| Crystal | Space group | Functional | Work function [eV] |
|---|---|---|---|
| Mo₄Ni₂W₃(11-20) surface | P-3m1, trigonal | ML-r²SCAN | 4.76 |